Machine-learning estimates, not calculations

| Crystal | Functional | Remark | Ideal work of separation (W_sep) [J/m2] |
|---|---|---|---|
| Cm ScAl3N4 (010) [wurtzite (11-20)]/R-3 ZnSnF6 (01-12) | ML-r²SCAN+rVV10 | - | 2.2 |
| P63/mmc Ru2B3 (10-12)/P63/m Si3N4 (11-20) | ML-r²SCAN+rVV10 | this method failed a lab check: work of separation | 3.7 |